compound, symmetry, case, theory, remark, result
SrMgF4 (strontium magnesium fluoride), I41/a, "Sr-site vacancy (VSr), defect formation energy minimized over growth conditions", ML-r²SCAN with HSE06 band edges, further charges may be stable, energy of defect formation with the Fermi level at the gap centre -1.09 eV
BeCdSeTe, R3m, "Se-site vacancy (VSe), defect formation energy minimized over growth conditions", ML-r²SCAN+rVV10 with HSE06 band edges, further charges may be stable, energy of defect formation with the Fermi level at the gap centre 1.37 eV
Ag2HgSiSeS3, Cm, N at the S position (NS), "an ML model of the study of a defect (r²SCAN, against HSE06's band edges)", further charges may be stable, E_f(defect) at E_F = (E_V + E_C)/2 for the most favorable chemical potentials 2.79 eV
La3CuSiS7, P63, "N at the S position (NS), defect formation energy minimized over growth conditions", ML-r²SCAN with HSE06 band edges, further charges may be stable, energy of defect formation with the Fermi level at the gap centre 2.12 eV
YTaO4, P2/c, "interstitial F, in the growth that favours it most", ML-r²SCAN with HSE06 band edges, further charges may be stable, energy of defect formation with the Fermi level at the gap centre 1.59 eV
ErNbO4 (erbium niobium oxide), I41/a, interstitial O (O_i), "an ML model of the study of a defect (r²SCAN, against HSE06's band edges)", further charges may be stable, E_f(defect) at E_F = (E_V + E_C)/2 for the most favorable chemical potentials 2.34 eV
Aurivillius-phase CaBi2Ta2O9, Cmc21, "Zr at the Ta position (ZrTa), defect formation energy minimized over growth conditions", ML-r²SCAN with HSE06 band edges, further charges may be stable, energy of defect formation with the Fermi level at the gap centre 0.09 eV
PtGeSe, Pca21, "F on Se's site, in the growth that favours it most", ML-r²SCAN with HSE06 band edges, further charges may be stable, energy of defect formation with the Fermi level at the gap centre 0.99 eV
LiTcO4, I41/a, "Cl on O's site, in the growth that favours it most", ML-r²SCAN with HSE06 band edges, further charges may be stable, energy of defect formation with the Fermi level at the gap centre 1.26 eV
ThOSe, P4/nmm, "N at the O position (NO), defect formation energy minimized over growth conditions", ML-r²SCAN with HSE06 band edges, further charges may be stable, energy of defect formation with the Fermi level at the gap centre 0.01 eV
MgCdSn2As4 (magnesium cadmium tin arsenide), I-4, "Sb at the Sn position (SbSn), defect formation energy minimized over growth conditions", ML-r²SCAN+rVV10 with HSE06 band edges, further charges may be stable, energy of defect formation with the Fermi level at the gap centre 0.50 eV
SrLa2Te4 (strontium lanthanum telluride), I-42d, "Li at the Sr position (LiSr), defect formation energy minimized over growth conditions", ML-r²SCAN+rVV10 with HSE06 band edges, further charges may be stable, energy of defect formation with the Fermi level at the gap centre 0.33 eV
BiRuSe, P21/c, "Br on Se's site, in the growth that favours it most", ML-r²SCAN with HSE06 band edges, further charges may be stable, energy of defect formation with the Fermi level at the gap centre 1.36 eV
SiP2O7, P63/m, "Cl at the O position (ClO), defect formation energy minimized over growth conditions", ML-r²SCAN with HSE06 band edges, further charges may be stable, energy of defect formation with the Fermi level at the gap centre 2.54 eV
GaSe, R3m, "P on Se's site, in the growth that favours it most", ML-r²SCAN+rVV10 with HSE06 band edges, further charges may be stable, energy of defect formation with the Fermi level at the gap centre 0.53 eV
Al2Zn2As2PtO12, P-1, Pt on O's site, "an ML model of the study of a defect (r²SCAN, against HSE06's band edges)", further charges may be stable, E_f(defect) at E_F = (E_V + E_C)/2 for the most favorable chemical potentials 5.55 eV
NaBaCl3 (sodium barium chloride), Pnma, "interstitial Na (Na_i), defect formation energy minimized over growth conditions", ML-r²SCAN+rVV10 with HSE06 band edges, further charges may be stable, energy of defect formation with the Fermi level at the gap centre -0.87 eV
Ba2GaNbO6, Fm-3m, Ca on Ba's site, "an ML model of the study of a defect (r²SCAN, against HSE06's band edges, with one trapped carrier's self-interaction removed)", further charges may be stable, E_f(defect) at E_F = (E_V + E_C)/2 for the most favorable chemical potentials 0.73 eV
Mg2BrF3, R-3m, "interstitial Br, in the growth that favours it most", ML-r²SCAN+rVV10 with HSE06 band edges, further charges may be stable, energy of defect formation with the Fermi level at the gap centre 4.58 eV
InTe (indium telluride), R-3m, "N at the Te position (NTe), defect formation energy minimized over growth conditions", ML-r²SCAN+rVV10 with HSE06 band edges, further charges may be stable, energy of defect formation with the Fermi level at the gap centre 2.22 eV
Li3GaP2 (lithium gallium phosphide), P21/c, "Mn at the Ga position (MnGa), defect formation energy minimized over growth conditions", ML-r²SCAN with HSE06 band edges, further charges may be stable, energy of defect formation with the Fermi level at the gap centre 0.26 eV
Ca5Ge2Te2, R-3, "Te on Ca's site, in the growth that favours it most", ML-r²SCAN+rVV10 with HSE06 band edges, further charges may be stable, energy of defect formation with the Fermi level at the gap centre 2.27 eV
CuAlTe2 (copper aluminum telluride), I-42d, "Cd at the Al position (CdAl), defect formation energy minimized over growth conditions", ML-r²SCAN+rVV10 with HSE06 band edges, further charges may be stable, energy of defect formation with the Fermi level at the gap centre -0.31 eV
CaSiS3, C2/c, "V on Ca's site, in the growth that favours it most", ML-r²SCAN+rVV10 with HSE06 band edges, further charges may be stable, energy of defect formation with the Fermi level at the gap centre 0.85 eV